ML-r2SCAN meta-GGA predicts that Nb10Ga6N (niobium gallium nitride) (I4/m, #87) has a predicted Eg of 0.00 eV. ML-r2SCAN meta-GGA gives CaC2S2O6F6 (R-3) a K0 of 10.2 GPa. ML-r2SCAN meta-GGA predicts that Cs4Li2MoW3Se12N2 (Pca2_1, #29) has a predicted Eg of 1.57 eV. ML-r2SCAN meta-GGA predicts that the (331) surface of Nb3Al3C (Fd-3m) has a surface energy per unit area of 2.24 J/m2. ML-r2SCAN meta-GGA gives glassy Nb-Zr-La-O (cation ratio Nb:Zr:La = 51:33:16) (remark: a learned potential made the glass) a static dielectric constant ε0 of 23.4. ML-r2SCAN meta-GGA predicts that a neutral missing oxygen atom (VO) in CaBi2SiO6 (C2/c, #15) (μ_O at the O-rich limit) has an energy of formation of 3.91 eV. ML-r2SCAN meta-GGA gives the (1 1 0) surface plane of Rb3Mg3Zr12Al3Ge2Bi10 (I4mm, #107) a work function Φ of 3.54 eV. ML-r2SCAN with HSE06 band edges gives lanthanum at the strontium position (LaSr) in SrCaGe (strontium calcium germanide) (R3m, #160) (remark: further charges may be stable) a (0/+1) CTL above the VBM of 0.91 eV.